Machine-learning estimates, not calculations

P-4m2 InGaP2(100) [zincblende (110)] on F-43m AlAs(110) by surrogate r2SCAN+rVV10 -> work of separation 1.9 J/m²
cadmium (0001) (P63/mmc) with a scandium monosulfide (100) (Fm-3m) overlayer by surrogate r2SCAN+rVV10 -> work of separation 0.7 J/m²
LaNi2 (111) (Fd-3m) with a tantalum hemicarbide (0001) (P-3m1) overlayer by surrogate r2SCAN+rVV10 -> work of separation 3.3 J/m²
aluminum fluoride (10-14) (R-3c) with a tantalum phosphide (001) (I41md) overlayer by surrogate r2SCAN+rVV10 (remark: this method failed a lab check: work of separation) -> work of separation 1.4 J/m²
HZO (001) (P21) [ferroelectric hafnia (100)] with a PdGa (100) (P213) overlayer by surrogate r2SCAN+rVV10 (remark: this method failed a lab check: work of separation) -> work of separation 1.1 J/m²
AgMg (110) bonded to sodium chloride (001) by surrogate r2SCAN+rVV10 (remark: this method failed a lab check: a work of adhesion's change between two substrates) -> work of separation 0.3 J/m²
platinum monogermanide (001) (Pnma) with a nickel disilicide (110) (Fm-3m) overlayer by surrogate r2SCAN+rVV10 -> work of separation 2 J/m²
IrGe (001) (Pnma) with a LaRh2 (100) (Fd-3m) overlayer by surrogate r2SCAN+rVV10 -> work of separation 3.4 J/m²
silver (001) bonded to TaN-terminated ε-TaN-structured tantalum nitride (11−21) by surrogate r2SCAN+rVV10 (remark: this method has passed no lab check, and failed one on pairs that react) -> work of separation 2 J/m²
dititanium oxide (01-11) (P-3m1) with a SrAg5 (10-10) (P6/mmm) overlayer by surrogate r2SCAN+rVV10 -> work of separation 2.1 J/m²
cadmium sulfide (111)A (F-43m) with a cobalt (111) (Fm-3m) overlayer by surrogate r2SCAN+rVV10 (remark: this method failed a lab check: work of separation) -> work of separation 1.7 J/m²
tungsten carbide (10-10) (P-6m2) with a V3B2 (100) (P4/mbm) overlayer by surrogate r2SCAN+rVV10 -> work of separation 6.1 J/m²
beryllium (0001) (P63/mmc) with a niobium diselenide (0001) (P63/mmc) overlayer by surrogate r2SCAN+rVV10 -> work of separation 0.7 J/m²
copper(I) iodide (110) (F-43m) with a thallium chloride (110) (Pm-3m) overlayer by surrogate r2SCAN+rVV10 -> work of separation 0.3 J/m²
hafnium nitride (100) (Fm-3m) with a hafnium digermanide (010) (Cmcm) overlayer by surrogate r2SCAN+rVV10 -> work of separation 2.5 J/m²
Ibam Ba2ZnBi2(011) on R-3m RbSmS2(0001) by surrogate r2SCAN+rVV10 -> work of separation 0.3 J/m²
Ba2ZnBi2 (110) (Ibam) with a tantalum arsenide (103) (I41md) overlayer by surrogate r2SCAN+rVV10 (remark: this method failed a lab check: work of separation) -> work of separation 1 J/m²
P63/mmc Nb2AlC(0001) on I4/mmm MoSi2(001) by surrogate r2SCAN+rVV10 -> work of separation 4.8 J/m²
Pm-3m YZn(100) on P42/nmc ZrO2(001) by surrogate r2SCAN+rVV10 (remark: this method failed a lab check: work of separation) -> work of separation 2.8 J/m²
thallium bismuth telluride (01-12) (R-3m) with a Nb4N5 (100) (I4/m) overlayer by surrogate r2SCAN+rVV10 (remark: this method failed a lab check: work of separation) -> work of separation 1 J/m²
barium fluoride (111) (Fm-3m) with a TaRu (101) (P4/mmm) overlayer by surrogate r2SCAN+rVV10 (remark: this method failed a lab check: work of separation) -> work of separation 1.1 J/m²
nickel (001) bonded to barium sulfate (100) by surrogate r2SCAN+rVV10 (remark: this method failed a lab check: a work of adhesion's change between two substrates) -> work of separation 0.7 J/m²
NbAu2 (10-10) (P6/mmm) with a niobium diselenide (0001) (P63/mmc) overlayer by surrogate r2SCAN+rVV10 -> work of separation 2.4 J/m²
P-6m2 NbN(10-11) on Fm-3m LiI(100) by surrogate r2SCAN+rVV10 (remark: this method failed a lab check: work of separation) -> work of separation 0.9 J/m²
Ti4O5 (101) (I4/m) with a cobalt disilicide (111) (Fm-3m) overlayer by surrogate r2SCAN+rVV10 -> work of separation 3.7 J/m²
Ca3BiN (100) (Pm-3m) with a molybdenum (100) (Im-3m) overlayer by surrogate r2SCAN+rVV10 (remark: this method failed a lab check: work of separation) -> work of separation 1.7 J/m²
Pmmn Cu3Al(100) on P63/mmc Ta2AlC(0001) by surrogate r2SCAN+rVV10 -> work of separation 4.4 J/m²
R-3 La4Ti3O12(0001) on C2/c SrGa4O7(100) by surrogate r2SCAN+rVV10 -> work of separation 2.2 J/m²
Pm-3m TbHg(100) on I41/a CaZnF4(101) by surrogate r2SCAN+rVV10 (remark: this method failed a lab check: work of separation) -> work of separation 2.4 J/m²
P63/mcm Hf5Al3N(10-11) on I4/mcm Ta2Si(101) by surrogate r2SCAN+rVV10 -> work of separation 4.1 J/m²
nickel (111) (Fm-3m) with a Hf2Ge (112) (I4/mcm) overlayer by surrogate r2SCAN+rVV10 -> work of separation 3.9 J/m²
CuAu(101) on Si-ended Ti3SiC2(0001) (312 MAX structure) by surrogate r2SCAN+rVV10 (remark: this method has passed no lab check, and failed one on pairs that react) -> work of separation 2.5 J/m²